Learned estimates of DFT results for materials that may not exist (not calculations):

Compound; Symmetry; System; Method; Remark; Result
Fm-3m TaC(100) on P4/mmm CoPt(100); -; -; ML-r2SCAN+rVV10; -; interfacial contact potential -1.06 eV
orthorhombic Au3Pt; #65; -; ML-DFT (r2SCAN); -; universal anisotropy factor AU 1.40
zirconium dihydride (101) [I4/mmm]/potassium hydride (100) [Fm-3m] stack; -; -; ML-r2SCAN+rVV10 with HSE06 band edges; this method failed a lab check; hole Schottky barrier 3.75 eV
monoclinic Ti16Zn2GaAu7; #11; -; ML-DFT (r2SCAN); -; hyperbolic bandwidth 0.000 eV
K2Zr(AsO4)2; P-3; -; ML-r2SCAN with spin–orbit coupling; -; valence-band spin-splitting coefficient α 0.0000 eV Å
triclinic Fe2GaC; #2; -; ML-DFT (r2SCAN); -; modulus of hydrostatic compression 151 GPa
CaZrBeCdS5; P21/m; -; ML-DFT (r2SCAN); -; E_CB2 − E_CB1 0.27 eV
triclinic Ba5Hf2S11; #2; S-site vacancy, in the growth that favours it most; ML-r2SCAN+rVV10 with HSE06 band edges; further charges may be stable; formation energy E_f of the defect with charge -1 for a Fermi level at the top of the valence band 2.57 eV
P2O5; P212121; at 300 K; ML-DFT (r2SCAN); -; median vg of heat-carrying phonons 3.31 km s⁻¹
monoclinic Cd2RuCl6; #12; -; ML-r2SCAN+rVV10 and r2SCAN; -; effective longitudinal optical phonon frequency 23.3 meV
tetragonal ZnGa2SnAs4; #121; -; ML-r2SCAN+rVV10; -; lattice vibrational free energy at 100 K 26.9 meV/atom
monoclinic NbF5 (niobium(V) fluoride); #12; -; ML-r2SCAN+rVV10; -; DOS effective mass md* of the conduction band 8.5 m₀
hexagonal NaNiBr3; #194; -; ML-r2SCAN+U+rVV10; -; lattice vibrational free energy at 1000 K -491 meV/atom
orthorhombic Sr2RuIrAl4; #38; -; ML-DFT (r2SCAN); -; hyperbolic bandwidth 0.000 eV
ThZr2GeO8; C2; -; ML-DFT (r2SCAN); -; longitudinal piezoelectric e constant maximised over direction 1.92 C/m²
cubic ScNiCuGa; #216; -; ML-DFT (r2SCAN); -; modulus of hydrostatic compression 130 GPa